{"formula": "tungsten(110) (Pm-3n)/cubic niobium iron antimonide (110) contact", "xc": "ML-r2SCAN+rVV10 with HSE06 band edges", "remark": "this method failed a lab check", "n-type SBH [eV]": 0.49}
{"formula": "Fddd TiSi2(010) on R-3c GaF3(10-14)", "xc": "ML-r2SCAN+rVV10 with HSE06 band edges", "remark": "this method failed a lab check", "n-type SBH [eV]": 1.54}